Estimates, from a fitted model

For each compound: ML-estimated enthalpy of formation from the elements [eV/atom]; ML-estimated volume per atom [Å³]
PuS2, -1.86 20.7
USn2, -0.33 25.9
RbAcF4, -4.01 18.55
Am3FePd3, -0.61 21.1
K2ThReCl10, -1.82 28.3
NpS2, -1.84 20.6
NpNi, -0.22 18.48
KRb2UCl6, -2.25 34.2
ThSiS [I4/mmm], -1.52 21.4
ThCdS3, -1.64 23.7
Hf2USe6, -1.45 25.4
AmAs, -1.46 25.6
Hf2ThS6, -1.91 23.2
TaPo, -0.08 25.4
USi3NiO10, -2.90 13.01